A fitted model's guesses for possibly hypothetical materials (not simulated directly)

We ran ML-r²SCAN+rVV10 with HSE06 band edges on CuPd(110) on MgTiO3(0001) (ilmenite structure) and found that its electron barrier is 2.39 eV.
When W (110)/β-gallia-structured Ga2O3 (100) is calculated with ML-r²SCAN+rVV10 with HSE06 band edges, the electron barrier is 0.29 eV.
We ran ML-r²SCAN+rVV10 with HSE06 band edges on Sb (0001)/polar orthorhombic hafnia-structured ZrO2 (210) and found that its electron barrier is 2.46 eV.
When Pd (001)/rutile-structured GeO2 (101) is calculated with ML-r²SCAN+rVV10 with HSE06 band edges, the electron barrier is 1.02 eV.
When NiAl (110)/Sr-terminated SrZrO3 (101) is calculated with ML-r²SCAN+rVV10 with HSE06 band edges, the electron barrier is 1.29 eV.
When Au (001)/MgF2 (101) is calculated with ML-r²SCAN+rVV10 with HSE06 band edges, the electron barrier is 3.82 eV.
We ran ML-r²SCAN+rVV10 with HSE06 band edges on Co (0001)/tetragonal zirconia-structured HfO2 (101) and found that its electron barrier is 2.47 eV.
We ran ML-r²SCAN+rVV10 with HSE06 band edges on CuAu (101)/PbF2 (111) and found that its electron barrier is 2.51 eV.